Q: What does ML-r2SCAN+U give for Sr4CoAsO8 [Cmmm] (for T = 300 K)?
A: The isotopically pure lattice thermal conductivity is 5 W/(m K).

Q: What does ML-r²SCAN give for Mg3Cd2Se5 [I-4m2]?
A: The mean lattice thermal conductivity with one isotope of each element at 300 K by the Boltzmann equation in r2SCAN is 7 W/(m K).

Task: estimate the ML-r²SCAN result for Ca10SnPbSe12 [P4].
Answer: mean lattice thermal conductivity with one isotope of each element at 300 K by the Boltzmann equation in r2SCAN 4 W/(m K)

Task: estimate the ML-r2SCAN+rVV10 result for LiAlO2 [I4/mcm].
Answer: mean lattice thermal conductivity with one isotope of each element at 300 K by the Boltzmann equation in r2SCAN 16 W/(m K)

Task: estimate the ML-r²SCAN result for Zr3Ni3Sb4 [I-43d].
Answer: mean lattice thermal conductivity with one isotope of each element at 300 K by the Boltzmann equation in r2SCAN 4 W/(m K)

Q: What does ML-r²SCAN give for CuAlGe2N4 [Pc] (for T = 300 K)?
A: The isotopically pure lattice thermal conductivity is 41 W/(m K).

Task: estimate the ML-r2SCAN+rVV10 result for ZnMnTe2 [C2/m] (for T = 300 K).
Answer: isotopically pure lattice thermal conductivity 1.4 W/(m K)

Task: estimate the ML-r²SCAN result for Cu2FeGeS4 [Pmn2_1] (for T = 300 K).
Answer: isotopically pure lattice thermal conductivity 8 W/(m K)

Task: estimate the ML-r2SCAN+rVV10 result for Sb2OS2 [C2/m] (for T = 300 K).
Answer: isotopically pure lattice thermal conductivity 2.5 W/(m K)

Task: estimate the ML-r²SCAN result for KSiH3 [Pnma] (temperature: 300).
Answer: mean lattice thermal conductivity with one isotope of each element at 300 K by the Boltzmann equation in r2SCAN 1.5 W/(m K)

Q: What does ML-r2SCAN+U give for NdGaO3 [Pbca] (for T = 300 K)?
A: The isotopically pure lattice thermal conductivity is 5 W/(m K).

Q: What does ML-r2SCAN+rVV10 give for Sr2YAlS5 [Cmc2_1] (for T = 300 K)?
A: The isotopically pure lattice thermal conductivity is 2.5 W/(m K).

Task: estimate the ML-r2SCAN+rVV10 result for Rb2Te [Pnma] (at 300 K).
Answer: isotopically pure lattice thermal conductivity 0.4 W/(m K)

Task: estimate the ML-r2SCAN+rVV10 result for Rb2AgBr2Cl2 [Pmm2] (for T = 300 K).
Answer: isotopically pure lattice thermal conductivity 0.5 W/(m K)

Q: What does ML-r²SCAN give for ScGaCO [P6_3mc] (for T = 300 K)?
A: The isotopically pure lattice thermal conductivity is 22 W/(m K).

Q: What does ML-r2SCAN+U give for η-AlF3 (for T = 300 K)?
A: The isotopically pure lattice thermal conductivity is 14 W/(m K).

Task: estimate the ML-r²SCAN result for DyAgO2 [R-3m] (temperature: 300).
Answer: mean lattice thermal conductivity with one isotope of each element at 300 K by the Boltzmann equation in r2SCAN 13 W/(m K)

Task: estimate the ML-r²SCAN result for U2GaRh3O12 [P2_1] (for T = 300 K).
Answer: isotopically pure lattice thermal conductivity 10 W/(m K)

Q: What does ML-r2SCAN+rVV10 give for CaCd2Sb2 [P-3m1] (for T = 300 K)?
A: The isotopically pure lattice thermal conductivity is 2.0 W/(m K).

Task: estimate the ML-r2SCAN+rVV10 result for BaZn2P2 [Pnma] (for T = 300 K).
Answer: isotopically pure lattice thermal conductivity 4 W/(m K)

Task: estimate the ML-r²SCAN result for MgScInS4 [Imma] (at 300 K).
Answer: isotopically pure lattice thermal conductivity 8 W/(m K)

Task: estimate the ML-r2SCAN+U result for Fe3B7O13F [Cm] (for T = 300 K).
Answer: isotopically pure lattice thermal conductivity 10 W/(m K)

Task: estimate the ML-r²SCAN result for Cs2NaBiO3 [Pnma].
Answer: mean lattice thermal conductivity with one isotope of each element at 300 K by the Boltzmann equation in r2SCAN 0.8 W/(m K)

Task: estimate the ML-r²SCAN result for Al2SiSe [I-42d].
Answer: mean lattice thermal conductivity with one isotope of each element at 300 K by the Boltzmann equation in r2SCAN 20 W/(m K)